Estimates, from a fitted model

# ML-estimated enthalpy of formation ΔH_f [eV atom⁻¹]; ML-estimated Debye characteristic temperature [K]; ML-estimated highest phonon frequency [cm⁻¹]
Nd2Pt2S7 (space group Fd-3m) is -1.31, 287, 374
Na2ZrS3 is -1.70, 320, 330
K3MoNO3 (space group Pmn21) is -1.71, 252, 1071
Nd0.9Sm0.1TaO4 is -3.52, 401, 813
AlCu2 is -0.21, 375, 311
CuSeO4 (copper selenate) is -0.82, 341, 937
LuRuO4 is -2.29, 435, 746
BrNO is 0.08, 148, 1548
Cs8Ti3HgBr22 is -1.70, 116, 271
ScF5 is -2.90, 300, 723
La2BSe2I2Cl3 is -1.80, 160, 802
In0.55Pd1.45 is -0.49, 266, 202
LiGeO2 is -2.07, 460, 796
Bi2Au3Br15 is -0.40, 102, 239
KGaBr4 (potassium tetrabromogallate) is -1.43, 131, 276
Al7Se10 is -1.19, 267, 425
ordered Cs0.4Rb0.6Cl is -2.27, 161, 132
Co5Ge3 (space group P4/ncc) is -0.20, 403, 327
La3MgWN5 is -1.37, 367, 741
NdTb2BrO4 is -3.61, 316, 583
PrBrSe is -2.23, 194, 204
Ga2Mo0.45H15.5S2.55O19.75 is -1.34, 371, 3403
LiNiN is -0.27, 426, 833
Cs2I4Cl4O11 is -0.71, 159, 805
CoBr3 (cobalt(III) bromide) is -0.59, 147, 276
K3AlH6 (potassium hexahydridoaluminate) is -0.32, 378, 1436
MgW6O13 is -2.09, 438, 800
AuF (gold(I) fluoride) is -0.55, 109, 421
Ca0.11Fe2.815Zn0.05O4 is -1.75, 550, 665
Zr8C7 is -1.07, 691, 500
MgSc2 is -0.10, 374, 249
Ni0.39Zn0.61O is -1.57, 503, 526